Surrogate-model predictions

Ge on interstitial sites carrying total charge +2 in Al2O3 (corundum) was studied in ML-r2SCAN, where its energy barrier for diffusion (excluding formation) equals 2.51 eV.